ML-r2SCAN+rVV10 predicts that a-Ni17Ge25P9S49 (at.%) (remark: a learned potential made the glass) has a Young's modulus of 33.3 GPa.

ML-r2SCAN+rVV10 gives amorphous N57Si43 at 2.924 g/cm³ (remark: a learned potential made the glass) a Young's modulus of 252 GPa.

ML-r2SCAN+rVV10 gives amorphous Al61Mg39 oxide (remark: a learned potential made the glass) a Young's modulus of 137 GPa.

ML-r2SCAN+rVV10 gives a-Ge45Si7Sb19Te29 (at.%) (remark: a learned potential made the glass) a Young's modulus of 38.3 GPa.

ML-r2SCAN+rVV10 predicts that a-W0.38Al0.37B0.25O1.4N0.44 (remark: a learned potential made the glass) has a Young's modulus of 93 GPa.

ML-r2SCAN+rVV10 gives a-Si34As32Te19Se15 (at.%) (remark: a learned potential made the glass) a Young's modulus of 27.1 GPa.

ML-r2SCAN+rVV10 predicts that a-Ga2O3–HfO2 (50.4 mol% Ga2O3, 49.6 mol% HfO2) (remark: a learned potential made the glass) has a Young's modulus of 123 GPa.

ML-r2SCAN+rVV10 gives a-TiO2–MgO–HfO2 (76 mol% TiO2, 16 mol% MgO, 8 mol% HfO2) (remark: a learned potential made the glass) a Young's modulus of 127 GPa.

ML-r2SCAN+rVV10 predicts that a-Al0.69Si0.16Sr0.15O1.15N0.24 (remark: a learned potential made the glass) has a Young's modulus of 123 GPa.

ML-r2SCAN+rVV10 gives a-C96Si4 (2.289 g/cc) (remark: a learned potential made the glass) a Young's modulus of 270 GPa.

ML-r2SCAN+rVV10 gives a-SiO2–Na2O–B2O3 (66.7 mol% SiO2, 26.7 mol% Na2O, 6.7 mol% B2O3) (remark: a learned potential made the glass) a Young's modulus of 45.8 GPa.

ML-DFT-r2SCAN gives amorphous Ca75Ti15La10 (remark: a learned potential made the glass; the modulus is about 15% above a fully relaxed glass's) a Young's modulus of 19.3 GPa.

ML-r2SCAN+rVV10 predicts that a-HfO2–Nb2O5 (73.4 mol% HfO2, 26.6 mol% Nb2O5) (remark: a learned potential made the glass) has a Young's modulus of 113 GPa.

ML-r2SCAN+rVV10 predicts that a-B26C42H32 (2.288 g/cc) (remark: a learned potential made the glass) has a Young's modulus of 285 GPa.

ML-r2SCAN+rVV10 gives amorphous N91Sc9 oxynitride with 19% N (remark: a learned potential made the glass) a Young's modulus of 41.2 GPa.

ML-DFT-r2SCAN predicts that a-Co75N25 (remark: a learned potential made the glass; the modulus is about 15% above a fully relaxed glass's) has a Young's modulus of 152 GPa.